Values estimated by a neural network for possibly hypothetical materials (not simulated directly):

[ML-HSE06+SOC] AlAs/Si0.03125Ge0.96875 heterojunction on a (110) Al0.0625Ga0.9375As substrate (remark: this method failed a lab check): valence band discontinuity ΔEv (positive if higher in the first layer) = -1.3 eV
[ML-HSE06+SOC] In0.5Al0.5As0.9375Sb0.0625/InAs heterojunction on a (001) InP substrate (remark: this method failed a lab check): valence band discontinuity ΔEv (positive if higher in the first layer) = -0.3 eV
[ML-HSE06+SOC] In0.125Al0.875P/Al0.3125Ga0.6875As heterojunction on a (001) InP substrate (remark: this method failed a lab check): valence band discontinuity ΔEv (positive if higher in the first layer) = -0.6 eV
[ML-HSE06+SOC] Hg0.5Cd0.3125Mg0.1875Se/Al0.9375Ga0.0625Sb heterojunction on a (110) GaAs substrate (remark: this method failed a lab check): valence band discontinuity ΔEv (positive if higher in the first layer) = -1.1 eV
[ML-HSE06+SOC] ZnS0.6875Te0.3125/Al0.25Ga0.75As on GaAs(001) (remark: this method failed a lab check): valence band discontinuity ΔEv (positive if higher in the first layer) = -0.4 eV
[ML-HSE06+SOC] In0.3125Ga0.6875As0.4375Sb0.5625/In0.0625Al0.9375P0.0625Sb0.9375 heterojunction on a (001) InAs substrate (remark: this method failed a lab check): valence band discontinuity ΔEv (positive if higher in the first layer) = 0.2 eV
[ML-HSE06+SOC] GaP0.1875Sb0.8125/In0.5625Al0.1875Ga0.25P on GaAs(001) (remark: this method failed a lab check): valence band discontinuity ΔEv (positive if higher in the first layer) = 1.4 eV
[ML-HSE06+SOC] MgS0.375Se0.5625Te0.0625/ZnSe heterojunction on a (110) InP substrate (remark: this method failed a lab check): valence band discontinuity ΔEv (positive if higher in the first layer) = -0.7 eV
[ML-HSE06+SOC] InAs/GaAs0.875Sb0.125 heterojunction on a (001) GaP substrate (remark: this method failed a lab check): valence band discontinuity ΔEv (positive if higher in the first layer) = 0.1 eV
[ML-HSE06+SOC] InAs0.75P0.25/ZnSe heterojunction on a (001) InP substrate (remark: this method failed a lab check): valence band discontinuity ΔEv (positive if higher in the first layer) = 0.7 eV
[ML-HSE06+SOC] In0.875Ga0.125As/In0.1875Al0.8125As0.5625Sb0.4375 heterojunction on a (001) InP substrate (remark: this method failed a lab check): valence band discontinuity ΔEv (positive if higher in the first layer) = 0.0 eV
[ML-HSE06+SOC] Hg0.25Zn0.25Mg0.5Se/In0.3125Al0.625Ga0.0625As heterojunction on a (001) AlSb substrate (remark: this method failed a lab check): valence band discontinuity ΔEv (positive if higher in the first layer) = -0.8 eV
[ML-HSE06+SOC] In0.125Al0.25Ga0.625N/In0.0625Al0.375Ga0.5625N heterojunction on a (0001) Cd0.25Zn0.75O substrate (remark: this method failed a lab check): valence band discontinuity ΔEv (positive if higher in the first layer) = 0.1 eV
[ML-HSE06+SOC] Zn0.5625Cd0.4375Se/Al0.25Ga0.75P0.625Sb0.375 heterojunction on a (001) GaAs substrate (remark: this method failed a lab check): valence band discontinuity ΔEv (positive if higher in the first layer) = -1.0 eV
[ML-HSE06+SOC] In0.6875Ga0.3125As/Al0.25Ga0.75As heterojunction on a (001) InP substrate (remark: this method failed a lab check): valence band discontinuity ΔEv (positive if higher in the first layer) = 0.0 eV
[ML-HSE06+SOC] GaSb/In0.125Al0.25Ga0.625As0.125Sb0.875 heterojunction on a (001) GaSb substrate (remark: this method failed a lab check): valence band discontinuity ΔEv (positive if higher in the first layer) = 0.1 eV
[ML-HSE06+SOC] GaN/In0.3125Al0.4375Ga0.25N heterojunction on a (0001) AlN substrate (remark: this method failed a lab check): valence band discontinuity ΔEv (positive if higher in the first layer) = -0.2 eV
[ML-HSE06+SOC] In0.25Ga0.75Sb/InAs0.875Sb0.125 heterojunction on a (001) In0.25Al0.75As substrate (remark: this method failed a lab check): valence band discontinuity ΔEv (positive if higher in the first layer) = 0.7 eV
[ML-HSE06+SOC] In0.25Ga0.75Sb/In0.1875Al0.125Ga0.6875Sb heterojunction on a (001) In0.9375Ga0.0625P substrate (remark: this method failed a lab check): valence band discontinuity ΔEv (positive if higher in the first layer) = 0.1 eV
[ML-HSE06+SOC] ZnTe/Hg0.4375Cd0.125Mg0.4375Se heterojunction on a (110) ZnTe substrate (remark: this method failed a lab check): valence band discontinuity ΔEv (positive if higher in the first layer) = 0.8 eV
[ML-HSE06+SOC] Zn0.4375Cd0.5625Se/In0.5625Al0.0625Ga0.375P on InP(001) (remark: this method failed a lab check): valence band discontinuity ΔEv (positive if higher in the first layer) = -0.5 eV
[ML-HSE06+SOC] In0.0625Ga0.9375P0.125Sb0.875/Al0.875Ga0.125As0.125Sb0.875 heterojunction on a (110) GaSb substrate (remark: this method failed a lab check): valence band discontinuity ΔEv (positive if higher in the first layer) = 0.4 eV
[ML-HSE06+SOC] In0.9375Ga0.0625As/Zn0.25Cd0.3125Mg0.4375S0.5Se0.5 heterojunction on a (001) GaSb substrate (remark: this method failed a lab check): valence band discontinuity ΔEv (positive if higher in the first layer) = 1.2 eV